Estimates, from a fitted model

Columns: ML-estimated elastic modulus [GPa]; ML-estimated Vickers hardness [HV]
ZrHf₄Ca₄N [Fm-3m, No. 225] is 71, 256
Co₄MgCe is 100, 408
palladium(I) oxide (Pd₂O) is 90, 323
NbMnV is 180, 785
Ba₁.₂Sr₀.₈VN₃ is 100, 614
Cu₀.₆₅Ga₀.₆₂Si₀.₀₀₃₉Ge₀.₃₈₁₁S₂ is 80, 472
Zr₂Ho₂O₇ [Fd-3m, No. 227] is 230, 1282
EuTe₃Ir [Pm-3m, No. 221] is 59, 277
Cr2CS is 240, 859
Zr₃B₂As₃H₂ is 180, 904
Ge₄Cu₉ is 120, 499
ZrPd5 is 190, 384
SnGe₃Se₄ is 40, 116
Mn₃ON is 200, 934
Ag3ZnC is 90, 265
Hf₀.₆Ta₀.₄C₀.₉₄ [Fm-3m, No. 225] is 500, 2576
Ta10Si6La is 280, 1312
ZrMn0.04B1.96 is 502, 2259
ZrTiTaVHfC₅ [Fm-3m, No. 225] is 440, 2982
Ga₀.₁₈Ge₀.₈₂ is 100, 392
WMo₃ is 350, 315
InN₂Y is 190, 998
AlNb₆SiC₄ is 320, 486
Hf₀.₃₄Ti₀.₆₆Br is 60, 257